Output of a DFT surrogate (not first-principles results):

Crystal; Symmetry; Method; ω_max [cm-1]
SrZnV2O7; C2; ML-r2SCAN; 979
Ra₂LiInRh₃O₉; R3m; ML-r2SCAN; 655
ZnHfF₆ (zinc hafnium fluoride); P3̄1c; ML-r2SCAN; 640
Sr3Li6At8F16; P42/m; ML-r2SCAN; 555
ReNF₄; I4; ML-r²SCAN+rVV10; 1246
SrBaHf₂F₂O₁₀; P2₁; ML-r2SCAN; 1045
Sr₂YVO₆ (strontium yttrium vanadium oxide); I4/m; ML-r²SCAN+U; 796
BaB₂C₂; Cmce; ML-r2SCAN; 1282
Ag3LiS2; I41/a; ML-r2SCAN; 382
ScPbMoO6; P42nm; ML-r²SCAN+U; 761
La-Ga compound La₇Ga₃; P6₃mc; ML-r2SCAN; 147
alpha-NaAlH₄; -; ML-r²SCAN+rVV10; 1921